Machine-learning estimates, not calculations

ML-HSE06 predicts that the lanthanum-oxygen pair (La_Hf–O_i) in m-HfO2 (remark: shallow levels aren't counted) has a (1+/0) thermodynamic transition level above the valence band edge of 1.22 eV.